Estimates, from a fitted model

# ML-estimated volume per atom [Å³]; ML-estimated heat of formation [eV/at.]; ML-estimated bulk modulus [gigapascals]; ML-estimated characteristic Debye temperature [K]
Mn$_5$S$_{26}$H$_{22}$Sb$_4$: 17.56 -0.38 19.2 230
MoBiCu2SeO10: 13.70 -1.21 55 288
Pr$_{1.9}$La$_{0.1}$Co$_7$B$_3$: 12.37 -0.32 161 389
Na3La2Ga6SbAs12: 23.3 -0.58 56 259
RbSrPS$_4$: 26.9 -1.38 22.5 219
AsTeBr$_9$O: 32.6 -0.45 8.9 114
SrPt(AsO$_4$)$_2$: 13.66 -1.66 63 330
GdIO: 24.6 -2.96 38.1 199
EuZr5: 25.5 -0.06 66 233
K$_3$InAl$_5$: 27.8 -0.11 33.4 287
GdFSeO$_4$: 14.73 -2.32 67 313
LiMnH2CSO6: 10.87 -1.63 43.7 398
C$_{10}$Li$_2$I$_4$F$_3$NO$_2$: 18.60 -0.52 10.8 167
SrCd2Zn6S2O13: 13.25 -1.79 85 344
FeIO: 21.1 -1.05 35.0 211